Machine-learning estimates, not calculations

hexagonal YCu5(0001)/hexagonal Ru(10-11) junction
functional: ML-estimated r²SCAN+rVV10
work of separation: 4.4 J m-2

cubic YMg(110)/hexagonal ScB2(10-11) junction
functional: ML-estimated r²SCAN+rVV10
work of separation: 2.4 J m-2

monoclinic Sb2AsS2(20-1)/cubic AgBr(110) junction
functional: ML-estimated r²SCAN+rVV10
work of separation: 0.5 J m-2

I4/mmm In(001) on C2 Ni5Ge3(100)
functional: ML-estimated r²SCAN+rVV10
work of separation: 2.4 J m-2

hexagonal Hf5Si3(10-10)/CsCl-type NdCd(100) junction
functional: ML-estimated r²SCAN+rVV10
work of separation: 2.9 J m-2

tetragonal ZrS(001)/MoSi2-type OsAl2(001) junction
functional: ML-estimated r²SCAN+rVV10
remark: this method failed a lab check: work of separation
work of separation: 1.1 J m-2

Im-3m Fe(100) on I4/mcm V5Si3(100)
functional: ML-estimated r²SCAN+rVV10
work of separation: 4.8 J m-2

hexagonal Nb4AlC3(0001)/cubic ZrIr3(100) junction
functional: ML-estimated r²SCAN+rVV10
work of separation: 6.3 J m-2

pyrochlore Bi2Ir2O7(100)/cubic SrO(100) junction
functional: ML-estimated r²SCAN+rVV10
remark: this method failed a lab check: work of separation
work of separation: 1 J m-2

Pm-3m YB6(111) on I-42d CuGaSe2(103)
functional: ML-estimated r²SCAN+rVV10
remark: this method failed a lab check: work of separation
work of separation: 0.9 J m-2

cubic NiAl(110)/orthorhombic W2C(010) junction
functional: ML-estimated r²SCAN+rVV10
work of separation: 4.1 J m-2

P63/mmc Hf3Al3C5(0001) on Fm-3m Co2FeSi(111)
functional: ML-estimated r²SCAN+rVV10
work of separation: 4 J m-2

P63/mmc Ru(10-11) on I4/mmm Ca4Sb2O(001)
functional: ML-estimated r²SCAN+rVV10
remark: this method failed a lab check: work of separation
work of separation: 2 J m-2

α-V2C(010)/cubic KBr(110) junction
functional: ML-estimated r²SCAN+rVV10
remark: this method failed a lab check: work of separation
work of separation: 0.8 J m-2

β-W(100)/tetragonal FePt(100) junction
functional: ML-estimated r²SCAN+rVV10
work of separation: 5.6 J m-2

cubic Sc3InN(110)/hexagonal NbSe2(0001) junction
functional: ML-estimated r²SCAN+rVV10
work of separation: 2.4 J m-2